Machine-learning estimates for possibly hypothetical materials (not calculations).

Calculations on Al4Ni5Zr (P4/mmm, no. 123) with ML-DFT (r2SCAN) yield a permittivity at 633 nm (ε2) of 9.3.

With ML-r²SCAN+rVV10, we obtain for AgInSe2 (Pmn21, no. 31) a permittivity at 633 nm (ε2) of 3.2.

Calculations on FeRuPdAl (F-43m) with ML-DFT (r2SCAN) yield a permittivity at 633 nm (ε2) of 25.5.

With ML-DFT (r2SCAN), we obtain for Ag8CaP3 (P3m1, no. 156) a permittivity at 633 nm (ε2) of 15.6.

Calculations on MgNi5Co4 (P4/mmm) with ML-DFT (r2SCAN) yield a permittivity at 633 nm (ε2) of 22.0.

Calculations on Ga16Ir15Mg6Sc12Te3 (Cm, no. 8) with ML-DFT (r2SCAN) yield a permittivity at 633 nm (ε2) of 18.5.

With ML-DFT (r2SCAN), we obtain for Sc2AgAu2 (P4/mbm) a permittivity at 633 nm (ε2) of 12.5.

With ML-DFT (r2SCAN), we obtain for Au2Ir5Zn (I4/mmm, no. 139) a permittivity at 633 nm (ε2) of 33.9.

With ML-DFT (r2SCAN), we obtain for As2BaSi2 (I4/mmm, no. 139) a permittivity at 633 nm (ε2) of 7.8.

With ML-DFT (r2SCAN), we obtain for La4IrAu3 (P4/mmm) a permittivity at 633 nm (ε2) of 15.0.

Calculations on Co4Ga2Y3 (C2/m, no. 12) with ML-DFT (r2SCAN) yield a permittivity at 633 nm (ε2) of 19.3.

With ML-DFT (r2SCAN), we obtain for Mg25N5Sc6Y4 (P-6m2, no. 187) a permittivity at 633 nm (ε2) of 13.9.